Machine-learning estimates, not calculations

ML-predicted HSE06 hybrid DFT gives P on Si's site next to interstitial C in α-quartz SiO2 [P3221] a complex binding energy (positive = bound) for (P_Si–Cᵢ)³⁺ from P_Si⁺ + Cᵢ²⁺ of -1.95 eV.
estimated HSE06 hybrid DFT gives a complex of a Be-for-Hf substitution and a Zr-for-Hf substitution in polar orthorhombic hafnium oxide [#29] a complex binding energy (positive = bound) for (Be_Hf–Zr_Hf)⁺ from Be_Hf⁺ + Zr_Hf⁰ of 0.18 eV.
estimated HSE06 hybrid DFT predicts that B on Mg's site next to interstitial Cr in MgO [Fm-3m] has a complex binding energy (positive = bound) for (B_Mg–Crᵢ)⁺ from B_Mg⁺ + Crᵢ⁰ of 2.33 eV.
ML-predicted HSE06 hybrid DFT gives a complex of an O-for-Ge substitution and the Ni interstitial in zinc-blende Si₀.₅Ge₀.₅ (modeled as an ordered alloy) a complex binding energy (positive = bound) for neutral defects of 0.98 eV.
estimated HSE06 hybrid DFT gives a complex of a N-for-C substitution and the Li interstitial in zinc-blende silicon carbide a complex binding energy (positive = bound) for Fermi energy at mid-gap of -0.56 eV.
surrogate HSE06 hybrid DFT gives a complex of a substitutional Zn atom and a substitutional Zn atom in diamond-cubic germanium a complex binding energy (positive = bound) for (Zn_Ge–Zn_Ge)³⁻ from Zn_Ge²⁻ + Zn_Ge²⁻ + h⁺ of -0.75 eV.
ML-predicted HSE06 hybrid DFT predicts that As on In's site next to Sn on In's site in zinc-blende InP [F-43m] has a complex binding energy (positive = bound) for neutral defects of 0.14 eV.
surrogate HSE06 hybrid DFT predicts that a complex of a Cu-for-Zr substitution and a Ti-for-Hf substitution in ordered Hf₀.₅Zr₀.₅O₂ [#7] (modeled as an ordered alloy) has a complex binding energy (positive = bound) for (Cu_Zr–Ti_Hf)²⁺ from Cu_Zr⁺ + Ti_Hf⁺ of 0.31 eV.
ML-predicted HSE06 hybrid DFT gives a complex of a C-for-O substitution and the Na interstitial in bixbyite indium oxide a complex binding energy (positive = bound) for (C_O–Naᵢ)⁻ from C_O²⁺ + Naᵢ⁺ + 4 e⁻ of 0.07 eV.
ML-HSE06 hybrid DFT gives a complex of a Ba-for-Ga substitution and a native N interstitial in α-gallium nitride a complex binding energy (positive = bound) for (Ba_Ga–Nᵢ)⁰ from Ba_Ga⁻ + Nᵢ⁺ of 0.86 eV.
ML-estimated HSE06 hybrid DFT predicts that a complex of a Be-for-Cd substitution and a Mg-for-Cd substitution in cubic cadmium telluride has a complex binding energy (positive = bound) for (Be_Cd–Mg_Cd)⁰ from Be_Cd⁰ + Mg_Cd⁰ of 0.06 eV.
surrogate HSE06 hybrid DFT predicts that a complex of a Hf-for-Ge substitution and the C interstitial in argutite (germanium dioxide) has a complex binding energy (positive = bound) for Fermi energy at the conduction band edge of 0.47 eV.